Approximate values from a learned model for known or invented materials (not simulated directly)

Compound, Space group, System, Method, Remark, Result
Ac2Ag3Al5, P4mm, -, ML-DFT-r2SCAN, -, ρ(300 K) 23.1 μΩ·cm
YCu5 on Si(110), -, -, ML-r2SCAN with HSE06 band edges, this method failed a lab check, Schottky barrier to the conduction band 0.41 eV
BiCu4Sr, "Amm2, orthorhombic", -, ML-DFT-r2SCAN, -, shear modulus 28.9 GPa
Cu2Fe2Lu, "Fddd, orthorhombic", (1 0 1) slab, ML-DFT-r2SCAN, -, E_vac − EF 3.81 eV
Zn4FeCuP4O16, I4cm, -, ML-r2SCAN0, -, high-frequency dielectric constant 2.65
ordered CdSn0.5Si0.5P2, "I-4, tetragonal", -, ML-DFT-HSE06, -, estimated Eg 1.94 eV
K6MgO4, P63mc, "K migration by the vacancy mechanism, charge: 2, path: the easiest", ML-r2SCAN on a learned potential's paths, -, diffusion barrier 0.34 eV
lithium magnesium germanate (Li2MgGeO4), "I-42m, tetragonal", "Nd incorporated on the Mg sublattice, in the growth environment that most promotes this defect", ML-r2SCAN with HSE06 band edges, further charges may be stable, midgap formation energy 0.92 eV
V7Sc8FeO32, "P1, triclinic", -, ML-DFT-HSE06, -, estimated Eg 2.43 eV
Sm3Cu2Ni8AsRh, "Cm, monoclinic", -, ML-DFT-r2SCAN, -, plasma frequency ωp 2.40 eV
NaC5H3O4N2·H2O, P1, -, ML-r2SCAN and r2SCAN+rVV10, -, high-frequency dielectric constant 2.69
CdP2O6, C2/m, (131) surface, ML-r2SCAN+rVV10, -, IP 8.14 eV